Zr6RhCo in I4/mmm was studied in ML-r2SCAN meta-GGA, where its free-carrier plasma frequency equals 3.46 eV.
ZnAlGeN3 in Pna21 was studied in ML-DD-r²SCANH with spin-orbit coupling, where its estimated energy gap equals 4.68 eV.
Within ML-r2SCAN meta-GGA, Cu15RuPt18Au2 in Immm is found to have a free-carrier plasma frequency of 4.20 eV.
A dilute W impurity in face-centered tetragonal indium was studied in ML-r2SCAN meta-GGA, where its enthalpy of solution from the pure element equals 3.10 eV.
Within ML-RPBE, the (100) facet of BaMg2Ti2O7 in Cmc2_1 is found to have a RPBE ΔE_ads(*H) of 0.39 eV.
Within ML-r2SCAN meta-GGA, the (112) surface of ScAgO4 in I41/a is found to have a valence band maximum below the vacuum level of 6.50 eV.
non-crystalline aluminum boron yttrium oxide (Al0.72B0.25Y0.03O1.5) was studied in ML-r²SCAN+rVV10 (remark: a learned potential made the glass), where its Young's modulus (Y) equals 130 GPa.
The (114) facet of AgZr2N2 in I4/mmm was studied in an ML model of the study of adsorption in HSE06 (starting from r²SCAN+rVV10's structures), where its CO adsorption energy (HSE06) equals -1.49 eV.
Within ML-HSE06 + spin-orbit coupling, the ZnTe0.0625S0.9375/AlSb0.0625P0.9375 heterojunction, strained to Si (001) (remark: this method failed a lab check) is found to have an Ec(AlP0.9375Sb0.0625) - Ec(ZnS0.9375Te0.0625) of -0.29 eV.
Within ML-r2SCAN meta-GGA, NdPO4 (neodymium phosphate) in Cmcm (at T = 300 K) is found to have a κL (isotopically pure) of 5.2 W m⁻¹ K⁻¹.
Mg3Ba2Ga in Fd-3m was studied in ML-r2SCAN meta-GGA, where its free-carrier plasma frequency equals 2.50 eV.
Ba3PtZn3 in C2/m was studied in ML-r2SCAN meta-GGA, where its free-carrier plasma frequency equals 2.38 eV.